Estimated by a model fitted to DFT

| Formula | Symmetry | Case | Method | Remark | Result |
|---|---|---|---|---|---|
| 4H-SiC | - | Pd replacing a Si atom next to a Fe_i interstitial | ML-estimated HSE06 | shallow levels aren't counted | energy of the +2/+1 transition above the valence band top 0.05 eV |
| zinc-blende SiGe | - | complex of a C_i interstitial and a lithium atom at an interstitial site, an ordered alloy | ML-predicted HSE06 | - | pair binding energy at total charge -1 1.42 eV |
| antiferrodistortive SrTiO3 | - | Na at a site normally held by Ti with Cu at an interstitial site as its nearest neighbour | surrogate HSE06 | shallow levels aren't counted | +1/-1 ionization level above the VBM 0.98 eV |
| HfO2 | Pca21 | In interstitial, q = +1, polar orthorhombic | estimated r2SCAN | - | long-range migration barrier 1.67 eV |
| rutile TiO2 | - | mobile interstitial Sn, q = +2 | surrogate HSE06 | - | migration barrier 1.43 eV |
| hexagonal La2O3 | - | nearest-neighbor pair of Fe substituting for La and substitutional F on the O sublattice | ML-HSE06 | shallow levels aren't counted | -2/-4 level below the conduction band minimum 0.11 eV |
| Si2N2O | Cmc21 | nearest-neighbour pair of one Mo atom in place of a host Si atom and substitutional C on the O site | estimated HSE06 | - | charge-neutral pair binding energy 2 eV |
| rutile SnO2 | - | Al_Sn-Br_O pair | ML-estimated HSE06 | shallow levels aren't counted | transition level below conduction band (+1/0) 2.03 eV |
| HfSiO4 | I41/amd | I_O substitutional defect and a vacancy on the Si sublattice side by side | ML-predicted HSE06 | - | binding energy (attraction positive) for I_O(+1) + v_Si(-1) → I_O–v_Si(0) 5.35 eV |
| Hf0.5Zr0.5O2 in hafnia's polar orthorhombic form, with Hf and Zr in alternate (001) planes | - | extra Zr atom between lattice sites in the first coordination shell of Na at an interstitial site | surrogate HSE06 | - | neutral-state association energy 0.75 eV |
| C-type Y2O3 | - | substitutional Se on the O site paired with the C_O substitutional defect at nearest-neighbour distance | ML-estimated HSE06 | - | binding energy for C_O(-2) + Se_O(0) → C_O–Se_O(-2) 0.44 eV |
| cubic Sc2O3 | Ia-3 | P occupying one O site paired with the Ag_Sc substitutional defect at nearest-neighbour distance | ML-HSE06 | shallow levels aren't counted | thermodynamic +1/-1 level above the valence band 3.18 eV |
| silicon | - | Al replacing a Si atom next to Be at a Si site | estimated HSE06 | - | binding energy when E_F lies at the valence band's top 0.32 eV |
| cubic BN | - | substitutional La on the B site with an extra Li atom between lattice sites as its nearest neighbour | ML-estimated HSE06 | - | binding energy (Fermi level at the valence band's top) 0.15 eV |
| zinc-blende GaP | - | F on the P sublattice next to Y at a site normally held by Ga | estimated HSE06 | - | Fermi-level-dependent binding energy at the conduction band's bottom 1.3 eV |
| bcc Mo | - | In_Mo bound to a nearest-neighbour Mo vacancy | ML-estimated r2SCAN | - | migration barrier 1.7 eV |
| zinc-blende InP | - | H_i-O_i pair | estimated HSE06 | - | energy lowering upon pairing, H_i(+1) + O_i(0) → H_i–O_i(+1) 0.43 eV |
| Al2O3 | R-3c | interstitially diffusing As, q = 0, corundum | surrogate HSE06 | - | migration barrier 1.57 eV |
| fluorite CeO2 | - | Y on the Ce sublattice directly beside Ga occupying one Ce site | surrogate HSE06 | - | association energy for Ga_Ce(-1) + Y_Ce(-1) → Ga_Ce–Y_Ce(-2) 0.16 eV |
| sphalerite ZnTe | - | Cr_i defect and Ca on the Zn sublattice side by side | ML-estimated HSE06 | - | association energy for Ca_Zn(0) + Cr_i(+2) → Ca_Zn–Cr_i(+2) 0.2 eV |
| InGaZnO4 | P2/m | Cd on Zn's site next to W on Ga's site, an ordered alloy | ML-predicted HSE06 | shallow levels aren't counted | +2/+1 level, VBM-referenced 2.58 eV |
| α-quartz SiO2 | - | F on O's site next to interstitial Be | ML-predicted HSE06 | shallow levels aren't counted | +3/+1 transition level relative to the CBM (downward) 5.41 eV |
| TiC | Fm-3m | Cu migration by the vacancy mechanism, rock-salt, on C's site, paired with a vacancy of C | ML-predicted r2SCAN | - | hopping barrier for long-range diffusion 4.31 eV |
| wurtzite AlN | - | Li_Al-V_Al pair, q = -5 | ML-predicted HSE06 | - | migration barrier 2.2 eV |
| β-Si3N4 | - | 1NN complex of Zr at a site normally held by Si with Ge substituting for Si | estimated HSE06 | shallow levels aren't counted | thermodynamic 0/-2 level above the valence band 4.39 eV |
| rutile GeO2 | P42/mnm | C replacing an O atom paired with Sn substituting for Ge | surrogate HSE06 | - | binding energy (positive if they attract) (C_O(+6) + Sn_Ge(0) → C_O–Sn_Ge(+6)) -0.13 eV |
| monoclinic ZrO2 | - | first-neighbour pair formed by a single Sn atom replacing Zr and Ti at a site normally held by Zr | ML-HSE06 | - | binding energy (Fermi level at the conduction band's bottom) -0.24 eV |
| TiSi2 | - | substitutional Co on the Si sublattice diffusing with a Si vacancy, C54 | surrogate r2SCAN | - | migration energy 1.15 eV |
| alpha-SnO | P4/nmm | substitutional P on the O sublattice beside Na at a Sn site | ML-estimated HSE06 | - | binding energy (positive if they attract) (Na_Sn(-1) + P_O(-1) + 2 h⁺ → Na_Sn–P_O(0)) 0.58 eV |
| bulk 2H-MoS2 | - | Cl atom occupying a S site paired with a Mn atom at an interstitial site | surrogate HSE06 | shallow levels aren't counted | +2/+1 transition level relative to the CBM (downward) 0.88 eV |
| LiTaO3 | - | +3 state of I in interstitial configuration, rhombohedral | estimated r2SCAN | - | migration barrier 1.99 eV |
| zinc-blende ZnSe | F-43m | Mo-on-Zn substitution immediately neighbouring the Si-on-Zn substitution | ML-estimated HSE06 | - | binding energy (attraction positive) for Mo_Zn(0) + Si_Zn(0) → Mo_Zn–Si_Zn(0) 0.52 eV |